{"compound": "Hf2MnSn2O8", "space_group": "P21/c", "method": "ML-r2SCAN+U and HSE06", "sum of IR intensities [km/mol]": 12445}
{"compound": "BaEr2Mg2Te6", "space_group": "Pmn21", "method": "ML-r2SCAN+rVV10", "longitudinal elastic wave velocity (vl) [km s⁻¹]": 3.25}
{"compound": "cubic LaBa2SbO6", "space_group": "Fm-3m", "method": "ML-r2SCAN", "Young modulus [GPa]": 155}
{"compound": "rhombohedral Te3Pt12Se10", "space_group": "R-3c", "method": "ML-r2SCAN", "density of states at the Fermi energy [per eV per atom]": 0.376}
{"compound": "cubic ScSb", "space_group": "Pm-3m", "method": "ML-r2SCAN+rVV10", "average volume per atom [Å3/atom]": 23.6}
{"compound": "trigonal ZrCs2Sb2S6", "space_group": "P-3", "method": "ML-r2SCAN+SOC", "VB spin splitting [meV]": 0.00}
{"compound": "orthorhombic XeBr2", "space_group": "Pmc21", "system": "at T = 300 K", "method": "ML-r2SCAN+rVV10", "isochoric heat capacity per unit volume [MJ/(m³ K)]": 1.04}
{"compound": "monoclinic Pd9Ba2Sb3", "space_group": "C2/c", "method": "ML-r2SCAN", "shear sound velocity [km s⁻¹]": 1.68}